Estimates, from a fitted model

Columns: ML-estimated hardness [GPa]; ML-estimated formation energy [eV atom⁻¹]; ML-estimated highest optical phonon frequency [cm⁻¹]; ML-estimated Hill shear modulus [GPa]; ML-estimated bulk modulus [GPa]
H12Sb9.6C14.4 2.3 0.39 2940 7.9 13.0
Co5Ge3 6.7 -0.20 328 76 183
V2Re 6.9 -0.27 315 98 249
Tl2Sn(SbS3)2 0.48 -0.40 326 14.4 24.7
TiSc6 1.0 -0.11 239 31.1 59
IrTa2O7 12 -2.36 897 88 239
Ta0.43Hf0.5N0.57O1.5 13 -2.81 888 104 216
Zr3SiHg4P6S27 1.9 -0.64 646 13.5 24.9
Zr0.43Hf0.57B0.87 17 -0.81 652 129 175
NiS0.76Se1.24 4.9 -0.39 388 45.3 83
Y2.99Nd0.01Ga5O12 15 -2.94 758 89 177
CaHfTiNbVC5 21 -0.67 774 139 200
Cu2SiRh 5.8 -0.38 335 64 175
KWNO6 1.4 -1.34 1493 15.5 33.2
Fe1.9Ru0.1P 9 -0.46 449 90 176
TiPPd 6.7 -1.00 402 70 168
LaV3B (space group Pm-3m) 6.4 -0.15 547 53 113
Pt0.99Pd0.08Se0.6O1.4 5.2 -0.52 641 38.4 89